Estimated by a model fitted to DFT

ML-estimated r2SCAN predicts that S(i), q = -2 in tetragonal ZrO2 has a migration barrier of 1.31 eV. ML-r2SCAN predicts that the H interstitial with charge -1 in TiO2 (space group I41/amd) (anatase) has a migration enthalpy of 0.67 eV. ML-predicted r2SCAN gives Ag atom at an interstitial site in the 0 charge state in LiTaO3 (space group R3c) (rhombohedral) a diffusion barrier of 1.25 eV. ML-HSE06 predicts that Fe on Ge moving with a neighbouring V_Ge, q = -2 in Ge (diamond-cubic) has a migration barrier of 1.3 eV. estimated r2SCAN gives C migration by the interstitial mechanism in MgO (space group Fm-3m) (rock-salt, charge +2) a kinetic barrier to long-range diffusion of 2.28 eV. surrogate HSE06 gives the C interstitial [0] in HfO2 (space group Pca21) (polar orthorhombic) an energy barrier for diffusion (excluding formation) of 1.48 eV. estimated r2SCAN gives F migration by the interstitial mechanism in CdTe (space group F-43m) (zinc-blende, charge -1) a kinetic barrier to long-range diffusion of 0.91 eV. estimated r2SCAN predicts that B_Si with a neighbouring V_Si in charge state +1 in Si (diamond-cubic) has a migration enthalpy of 1.81 eV.